FeNiGe6 -> ML-estimated lattice thermal conductivity: 1.5 W/mK
Nb0.8CoSb0.94Ge0.06 -> ML-estimated lattice thermal conductivity: 4.4 W/mK
VB3 -> ML-estimated lattice thermal conductivity: 32 W/mK
Na2ZnS2 (Ibam) -> ML-estimated lattice thermal conductivity: 2.5 W/mK